These calculated values have been blurred a little, so none is exact

approximate HSE06 gives phosphorus in place of one carbon atom next to interstitial hydrogen in 4H-SiC a ε(+2/0) above the valence band maximum of 0.82 eV. approximate HSE06 gives Sn on Zn's site in wurtzite ZnO a transition level below conduction band (+2/+1) of 0.41 eV. approximate HSE06 gives C on the Si site paired with a F atom at an interstitial site in α-quartz SiO2 (remark: C_Si–F_i(0) can rearrange into a lower defect; C_Si–F_i can rearrange into a lower defect; F_i can rearrange into a lower defect) a binding energy with pair and constituents neutral of 0.93 eV. approximate HSE06 gives Ga on Al's site next to Mg on Al's site in α-Al2O3 a transition level above valence band (+1/0) of 0.2 eV. approximate HSE06 gives substitutional In on the Hf sublattice paired with Sc on the Hf site in monoclinic HfO2 (space group P21/c) a 0/-1 level, VBM-referenced of 0.48 eV. approximate HSE06 predicts that a missing O atom in wurtzite BeO has a transition level for 0/-2 relative to the VBM of 8.54 eV. approximate HSE06 predicts that one Si atom in place of a host Ga atom next to a single Cu atom replacing Ga in zinc-blende GaAs has a ε(0/-1) referenced to the valence band edge of 0.5 eV. approximate HSE06 predicts that the C interstitial, q = -2 in zinc-blende ZnTe has an activation energy for migration (in all three dimensions) of 0.44 eV. approximate HSE06 gives the O monovacancy adjacent to N substituting for O in zircon, ZrSiO4 (remark: N_O–v_O(+4) may not be converged) a ε(+4/+3) − E_V of 0.68 eV. approximate HSE06 gives the nearest-neighbour configuration of interstitial O and substitutional Nb on the Zr site in monoclinic ZrO2 (space group P21/c) a E_B (neutral) of 1.03 eV. approximate HSE06 predicts that Be at a Ga site next to Mn substituting for Ga in wurtzite GaN has an energy released by the reaction Be_Ga(-1) + Mn_Ga(0) → Be_Ga–Mn_Ga(-1) of 0.23 eV. approximate r2SCAN predicts that vacancy-mediated N diffusion in C (space group Fd-3m) (diamond-cubic, on C's site, paired with a vacancy of C, charge 0, unpaired electrons: 1) has a migration enthalpy (in all three dimensions) of 5.57 eV. approximate HSE06 gives a vacancy left by a missing La atom directly beside one N atom in place of a host O atom in rhombohedral LaAlO3 (space group R-3c) a charge-conserving binding energy for N_O(+3) + v_La(-1) → N_O–v_La(+2) of 4.3 eV. approximate HSE06 predicts that a nearest-neighbor pair of nitrogen at an oxygen site and substitutional fluorine on the oxygen sublattice in bixbyite In2O3 has a binding energy for F_O(+1) + N_O(+2) → F_O–N_O(+3) of -0.6 eV. approximate HSE06 gives the Mg_Si-Mg_Si complex in beta-Si3N4 (space group P63/m) (remark: Mg_Si–Mg_Si(-4) may not be converged) a ε(-3/-4) referenced to the valence band edge of 3.27 eV. approximate HSE06 predicts that B on the Si sublattice in the first coordination shell of substitutional P on the Si site in Si2N2O (space group Cmc21) has a binding energy (attraction positive) for B_Si(0) + P_Si(+1) → B_Si–P_Si(+1) of 0.3 eV. approximate HSE06 gives the Re_W-V_W pair in bulk 2H-WS2 a transition level below conduction band (0/-1) of 1.53 eV. approximate HSE06 gives the O monovacancy adjacent to Li on the Mg sublattice in MgO (space group Fm-3m) a binding energy (positive if they attract) (between neutral defects) of 3.83 eV. approximate HSE06 gives a complex of substitutional Si on the Hf sublattice and Si at a Hf site in HfSiO4 (space group I41/amd) a binding energy (positive if they attract) (Si_Hf(0) + Si_Hf(0) → Si_Hf–Si_Hf(0)) of 1.1 eV. approximate HSE06 gives one C atom in place of a host O atom and the Zn-on-Ga substitution side by side in β-Ga2O3 (space group C2/m) (remark: the host may rearrange around C_O–Zn_Ga(+5); C_O–Zn_Ga(+5) may not be converged) a +5/+3 thermodynamic level (from VBM) of 1.82 eV. approximate r2SCAN gives the O interstitial in Ru (space group P63/mmc) (hcp) a migration barrier (along [0 0 1]) of 0.53 eV. approximate r2SCAN gives vacancy-mediated tungsten diffusion in TaN (space group P-6m2) (WC-type, on Ta's site, paired with a vacancy of Ta) a migration barrier (along [0 0 1]) of 4.07 eV. approximate HSE06 predicts that the P_Si-P_Si pair in silicon has an energy of the +1/0 transition below the conduction band bottom of 0.11 eV. approximate HSE06 predicts that the F_O-H_i complex in cubic Sc2O3 has a binding energy of the pair in charge state +2 of 0.1 eV.